Sr2In3GaP5N3 (Cm)
functional: ML-r²SCAN
bulk modulus: 65 GPa

Ru2Sn21Ni7GaY9 (Cc)
functional: ML-r²SCAN
bulk modulus: 88 GPa

Sn2CuIrCoZr2Li (R3m)
functional: ML-r2SCAN+rVV10
bulk modulus: 147 GPa

CoAgCaF6 (Cc)
functional: ML-r2SCAN+U
bulk modulus: 53 GPa

Al2Rb3As3 (Cm)
functional: ML-r2SCAN+rVV10
bulk modulus: 28.4 GPa

Ca6Al2S9 (C2/c)
functional: ML-r2SCAN+rVV10
bulk modulus: 52 GPa

Re2CrAl5Zr2 (P4/mmm)
functional: ML-r²SCAN
bulk modulus: 145 GPa

NiScPr (Pmc2_1)
functional: ML-r²SCAN
bulk modulus: 62 GPa

Rb2KSr2W2O12As (P-1)
functional: ML-r²SCAN
bulk modulus: 34.9 GPa

LuMn6Si6 (P6/mmm)
functional: ML-r²SCAN
bulk modulus: 167 GPa

Al4RhNiSc2 (P3)
functional: ML-r²SCAN
bulk modulus: 115 GPa

In2Pd9Zr (P4/mmm)
functional: ML-r²SCAN
bulk modulus: 167 GPa